Machine-learning estimates for possibly hypothetical materials

Formula  Theory  Remark  Formation energy [eV/atom]
a-B24.9Zn18.8O56.2  ML-r2SCAN+rVV10  a learned potential made the glass  -2.18
a-SnTiSe (atomic ratio Sn:Ti:Se = 63:28:9)  ML-r2SCAN+rVV10  a learned potential made the glass  -0.06